Estimated by a model fitted to DFT

Bi2GeO5(100)/K2Se(110) interface by surrogate r2SCAN+rVV10 -> work of interfacial separation 0.94 J m⁻²
Fm-3m Co(110) on P4/mbm Mo3B2(110) by surrogate r2SCAN+rVV10 -> work of interfacial separation 5.49 J m⁻²
Ru7B3(0001)/Ti5Si3(0001) interface by surrogate r2SCAN+rVV10 -> work of interfacial separation 5.44 J m⁻²
I4/mcm TiSb2(110) on I41/amd YPO4(110) by surrogate r2SCAN+rVV10 (remark: this method failed a lab check: work of separation) -> work of interfacial separation 1.2 J m⁻²
CdF2(110)/Na2PtO2(011) interface by surrogate r2SCAN+rVV10 -> work of interfacial separation 1.08 J m⁻²
TiN(100)/Pd3S(001) interface by surrogate r2SCAN+rVV10 -> work of interfacial separation 1.77 J m⁻²
hexagonal MoS2(0001)/KO(110) interface by surrogate r2SCAN+rVV10 -> work of interfacial separation 0.43 J m⁻²
V(100)/Ta5B6(010) interface by surrogate r2SCAN+rVV10 -> work of interfacial separation 5.86 J m⁻²